# Values estimated by a neural network for possibly hypothetical materials (not calculations)

Q: What does ML-r²SCAN, of the electrons alone, at long wavelengths give for tetragonal GeMo₂O₆ (space group P4₃2₁2, tetragonal)?
A: The birefringence is 0.171.

Task: estimate the ML-r2SCAN result for tetragonal Ni₇CoTe₇As₈Se (space group I4/mmm, tetragonal).
Answer: daylight through a 10 nm film 20.0 %